Estimated by a model fitted to DFT

Compound, Space group, System, Method, Remark, Result
alpha-quartz GeO2, -, Y_Ge-Zr_Ge associate, ML-predicted hybrid DFT (HSE06), shallow levels aren't counted, ε(+/0) − Ev 1.37 eV
HfO2, Pca21, Lu on Hf's site next to Nb on Hf's site, estimated hybrid DFT (HSE06), shallow levels aren't counted, ε(0/−) − Ev 4 eV
tungstenite (WS2), "P6_3/mmc, #194", Re_W-O_i associate, surrogate hybrid DFT (HSE06), shallow levels aren't counted, ε(+/−) − Ev 0.73 eV
CuAu-type InGaAs2, -, "V_As-V_In associate, alloy with ordered site occupancy", surrogate hybrid DFT (HSE06), -, pair binding energy (energy released on pairing) for (V_As–V_In)^{2-} formed from V_As^{+} + V_In^{2-} + e⁻ 1.45 eV